Neural-network predictions for possibly hypothetical materials.

Within ML-hybrid DFT (HSE06), LaNd3Sm4Ga2O15 [R32] is found to have an ε_inf of 4.07. monoclinic Nd2Mg2O5 [No. 14] was studied in ML-DFT (r2SCAN), where its ε_inf equals 4.04. cubic Cr2ZnS4 [No. 227] was studied in ML-hybrid DFT (HSE06), where its ε_inf equals 7.44. Ca4Al2Sb2Se3 [R-3m] was studied in ML-hybrid DFT (HSE06), where its ε_inf equals 7.30. Within ML-DFT (r2SCAN), Na2Ba2UO2S4 [P-1] is found to have an ε_inf of 4.55. Within ML-HSEsol, monoclinic La2GaAuSe6 [No. 9] is found to have an ε_inf of 8.5. Within ML-hybrid DFT (HSE06), monoclinic C10H13N5OS [No. 5] is found to have an ε_inf of 2.88. BeHg3Se4 [I-42m] was studied in ML-DFT (r2SCAN), where its electronic contribution to the dielectric constant from r2SCAN equals 10.3. Within ML-r2SCAN+U and HSE06, triclinic NiSrBaTeO6 [No. 2] is found to have an ε_inf of 3.87. Within ML-r2SCAN and r2SCAN+rVV10, C32H32CuN2O10 [P-1] is found to have an ε_inf of 2.94. orthorhombic Ti3O3N2 [No. 63] was studied in ML-DFT (r2SCAN), where its electronic contribution to the dielectric constant from r2SCAN equals 7.75. Within ML-r2SCAN+U and HSE06, NiCaSi2O6 clinopyroxene is found to have an ε_inf of 3.04.